Machine-learning estimates, not calculations

Within ML-predicted r2SCAN+rVV10, the hexagonal Co(0001)/L12 ScRh3(111) interface is found to have a work of separation of 4.1 J/m^2.
Within ML-predicted r2SCAN+rVV10, the tetragonal MnIr(110)/face-centered cubic Rh(110) interface is found to have a work of separation of 4.9 J/m^2.
the hexagonal Nb3S4(10-10)/cubic LaCd(110) interface was studied in ML-predicted r2SCAN+rVV10, where its work of separation equals 1.8 J/m^2.
the cubic Nb3Pt(111)/hexagonal close-packed Os(0001) interface was studied in ML-predicted r2SCAN+rVV10, where its work of separation equals 5.2 J/m^2.
Fm-3m LaSe(100) on Pm-3m LiTl(110) was studied in ML-predicted r2SCAN+rVV10, where its work of separation equals 0.9 J/m^2.
Within ML-predicted r2SCAN+rVV10, the trigonal Sc2C(0001)/hexagonal LaCu2(0001) interface is found to have a work of separation of 3 J/m^2.
the tetragonal Zr3Te(101)/hexagonal Zr(0001) interface was studied in ML-predicted r2SCAN+rVV10, where its work of separation equals 3 J/m^2.
P63/mmc Tm(0001) on Fm-3m NbC(100) was studied in ML-predicted r2SCAN+rVV10, where its work of separation equals 3 J/m^2.
Within ML-predicted r2SCAN+rVV10, the hexagonal LaZn5(0001)/tetragonal MnIr(112) interface is found to have a work of separation of 3.5 J/m^2.
the trigonal Co2AlSi2(11-20)/cubic LuPd(110) interface was studied in ML-predicted r2SCAN+rVV10, where its work of separation equals 3.3 J/m^2.
Within ML-predicted r2SCAN+rVV10, the cubic TiRu(100)/hexagonal WB2(10-12) interface is found to have a work of separation of 5.2 J/m^2.
P6/mmm LaZn5(10-10) on Fm-3m NbC(100) was studied in ML-predicted r2SCAN+rVV10, where its work of separation equals 1.8 J/m^2.
Within ML-predicted r2SCAN+rVV10, the CsCl-type TbMg(100)/cubic NaBr(110) interface (remark: this method failed a lab check: work of separation) is found to have a work of separation of 0.8 J/m^2.
the half-Heusler NbFeSb(110)/NaCl-type KI(110) interface was studied in ML-predicted r2SCAN+rVV10, where its work of separation equals 0.7 J/m^2.
Within ML-predicted r2SCAN+rVV10, the trigonal Ag2F(10-10)/orthorhombic CuTe(001) interface is found to have a work of separation of 0.7 J/m^2.
the tetragonal BaNb4O6(001)/hexagonal MoP(10-11) interface was studied in ML-predicted r2SCAN+rVV10, where its work of separation equals 2 J/m^2.
the tetragonal W2B(101)/tetragonal Cu2CdSiTe4(110) interface was studied in ML-predicted r2SCAN+rVV10 (remark: this method failed a lab check: work of separation), where its work of separation equals 2.4 J/m^2.
Fm-3m Co2MnSi(111) on R-3m Ti8C5(0001) was studied in ML-predicted r2SCAN+rVV10, where its work of separation equals 4.6 J/m^2.
the tetragonal Sr2Nb5O9(001)/cubic ZrC(100) interface was studied in ML-predicted r2SCAN+rVV10, where its work of separation equals 1.3 J/m^2.
Within ML-predicted r2SCAN+rVV10, the tetragonal Zr2Si(001)/monoclinic TaAs2(20-1) interface is found to have a work of separation of 3.6 J/m^2.
Within ML-predicted r2SCAN+rVV10, Pm-3m CsPbF3(110) on I-42d CuInSe2(110) is found to have a work of separation of 0.6 J/m^2.
Within ML-predicted r2SCAN+rVV10, the D03 LaMg3(110)/trigonal Sb2Te(0001) interface is found to have a work of separation of 1.1 J/m^2.
the hexagonal CuScO2(11-20)/monoclinic ZrSe3(001) interface was studied in ML-predicted r2SCAN+rVV10, where its work of separation equals 0.5 J/m^2.
Within ML-predicted r2SCAN+rVV10, the orthorhombic RuP2(010)/orthorhombic MgTi2O5(001) interface is found to have a work of separation of 0.8 J/m^2.
the CsCl-type TiTc(110)/monoclinic Ta6S(100) interface was studied in ML-predicted r2SCAN+rVV10, where its work of separation equals 4.2 J/m^2.
Within ML-predicted r2SCAN+rVV10, the trigonal Ge2Sb2Te5(0001)/tetragonal Cs2HgO2(001) interface is found to have a work of separation of 0.2 J/m^2.
the orthorhombic NiGe(101)/tetragonal MnPd(110) interface was studied in ML-predicted r2SCAN+rVV10, where its work of separation equals 2.9 J/m^2.
Within ML-predicted r2SCAN+rVV10, the tetragonal Ni3P(110)/orthorhombic SrSn(010) interface is found to have a work of separation of 1.4 J/m^2.
Within ML-predicted r2SCAN+rVV10, the trirutile ZnSb2O6(100)/cubic PbS(100) interface is found to have a work of separation of 0.6 J/m^2.
Within ML-predicted r2SCAN+rVV10, the tetragonal HfH2(101)/tetragonal Mo2N(100) interface is found to have a work of separation of 3.3 J/m^2.
the trigonal HfTe2(0001)/body-centered cubic W(110) interface was studied in ML-predicted r2SCAN+rVV10, where its work of separation equals 1.3 J/m^2.
the Rh(001)–anti-CdI2-structured Ta2C(01−12) interface was studied in ML-predicted r2SCAN+rVV10 (remark: this method has passed no lab check, and failed one on pairs that react), where its work of separation equals 5 J/m^2.